Output of a DFT surrogate for materials that may not exist:

With ML-r²SCAN+rVV10, we obtain for the monolayer ZrSe3/Td-WTe2 interface an unrelaxed work of adhesion of 0.29 J m-2.
With ML-r²SCAN+rVV10, we obtain for the monolayer ZrSe3/Pd(100) interface an unrelaxed work of adhesion of 2.00 J m-2.
Calculations on the monolayer MoSe2/Td-WTe2 interface with ML-r²SCAN+rVV10 yield an unrelaxed work of adhesion of 0.27 J m-2.
With ML-r²SCAN+rVV10, we obtain for monolayer GeSe on Pd(100) an unrelaxed work of adhesion of 2.93 J m-2.
Calculations on the monolayer PbI2/Mo(110) interface with ML-r²SCAN+rVV10 yield an unrelaxed work of adhesion of 2.13 J m-2.
With ML-r²SCAN+rVV10, we obtain for the monolayer WSi2N4/RuO2(110) interface an unrelaxed work of adhesion of 0.41 J m-2.
Calculations on the monolayer MoSSe (S side down)/Rh(100) interface with ML-r²SCAN+rVV10 yield an unrelaxed work of adhesion of 1.87 J m-2.
Calculations on the monolayer MoSSe (Se side down)/ZrSiSe interface with ML-r²SCAN+rVV10 yield an unrelaxed work of adhesion of 0.30 J m-2.
Calculations on the monolayer phosphorene/TaN(100) interface with ML-r²SCAN+rVV10 yield an unrelaxed work of adhesion of 2.99 J m-2.
Calculations on the monolayer MoSSe (S side down)/Ir(111) interface with ML-r²SCAN+rVV10 yield an unrelaxed work of adhesion of 1.41 J m-2.
Calculations on monolayer PtSe2 on Pd(110) with ML-r²SCAN+rVV10 yield an unrelaxed work of adhesion of 1.77 J m-2.
With ML-r²SCAN+rVV10, we obtain for the monolayer SnSe2/Al(111) interface an unrelaxed work of adhesion of 4.88 J m-2.
Calculations on the monolayer InSe/NiSi2(111) interface with ML-r²SCAN+rVV10 yield an unrelaxed work of adhesion of 0.30 J m-2.
Calculations on the monolayer GaSe/Y(10-10) interface with ML-r²SCAN+rVV10 yield an unrelaxed work of adhesion of 5.49 J m-2.
With ML-r²SCAN+rVV10, we obtain for the monolayer arsenene/Pt(111) interface an unrelaxed work of adhesion of 1.91 J m-2.
With ML-r²SCAN+rVV10, we obtain for the monolayer Bi2Te3/Bi(01-12) interface an unrelaxed work of adhesion of 0.35 J m-2.